Estimates, from a fitted model

Columns: ML-estimated highest phonon frequency [cm⁻¹]; ML-estimated thermal conductivity [W/mK]; ML-estimated enthalpy of formation [eV/at.]; ML-estimated bulk modulus B [GPa]
In<sub>2</sub>Sn<sub>2</sub>Te<sub>3</sub>Se<sub>2</sub> is 182, 0.56, -0.40, 32.9
CdZr<sub>0.8</sub>Ge<sub>0.2</sub>O<sub>3</sub> is 741, 2.05, -2.59, 171
GaMoO<sub>7</sub>V (space group P-1) is 1041, 2.36, -2.12, 46.5
NdSeF is 296, 2.82, -3.16, 94
Cs6I4Se is 101, 0.55, -1.65, 12.3
AuPTe is 369, 2.12, -0.06, 42.8
As<sub>4</sub>B<sub>3</sub>La<sub>16</sub> is 321, 2.16, -0.67, 48.1
Rb<sub>6</sub>Ti<sub>3</sub>Sn<sub>2</sub>Br<sub>26</sub> (rubidium titanium tin bromide) is 290, 0.359, -1.45, 10.6
Cs3IrSe8 is 264, 0.70, -0.73, 17.7
Rb<sub>2</sub>BiTi(AsO<sub>4</sub>)<sub>3</sub> is 954, 1.29, -1.90, 54
KCl<sub>0.47</sub>Br<sub>0.53</sub> is 146, 3.37, -2.15, 16.8
NaGe2As2 is 282, 3.53, -0.25, 37.8
Cs<sub>2</sub>Te<sub>0.8</sub>Se<sub>0.2</sub>Br<sub>6</sub> is 207, 0.394, -1.16, 14.0
PdCP<sub>2</sub> is 1159, 13.2, 0.00, 87
Ti<sub>2</sub>O (dititanium oxide) is 499, 27.6, -1.96, 191
SrAs<sub>2</sub> (strontium arsenide) is 232, 1.23, -0.82, 41.6
AsB<sub>3</sub> is 1023, 46.5, -0.13, 122
Na4CdP2 is 338, 2.09, -0.44, 26.1
DyRhO<sub>3</sub> (dysprosium rhodium oxide) is 644, 4.45, -2.50, 200
Ni13Ge9 is 311, 14.4, -0.32, 163
NaSr<sub>2</sub>O<sub>4</sub> (sodium strontium oxide) is 734, 1.59, -2.22, 67
Rb₂MnH₉ is 1960, 1.73, -0.11, 15.8
Sb<sub>2</sub>Mo is 263, 7.6, -0.09, 120
Cs<sub>3</sub>CuC<sub>2</sub>O<sub>2</sub> is 1631, 0.89, -0.94, 21.6
LiNi<sub>2</sub> intermetallic is 382, 50, -0.06, 116
Hf<sub>3</sub>RhS (hafnium rhodium sulfide) is 343, 5.8, -1.04, 153
Zn₂CdSO₆ (space group Fm-3m) is 1164, 2.13, -1.66, 84
Ni<sub>5</sub>B<sub>2.2</sub>P<sub>0.8</sub> is 681, 17.2, -0.38, 213
AsRuO4 is 878, 9.9, -1.23, 105
CuSeO<sub>4</sub> (copper(II) selenate) is 937, 3.10, -0.82, 54
Mg<sub>2</sub>Sb<sub>2</sub>S<sub>7</sub> is 411, 1.34, -0.70, 31.1
MnAsS<sub>3</sub> is 410, 2.80, -0.53, 32.0